Surrogate-model predictions

formula & theory & remark & work of separation [J/m²] \\
\hline
cubic V$_{3}$Ge(100)/tetragonal HgCdTe$_{2}$(001) [zincblende (100)] & surrogate r2SCAN+rVV10 & this method failed a lab check: work of separation & 1.69 \\
palmierite-type Ba$_{3}$V$_{2}$O$_{8}$(0001)/orthorhombic BiTaO$_{4}$(010) & surrogate r2SCAN+rVV10 & - & 0.71 \\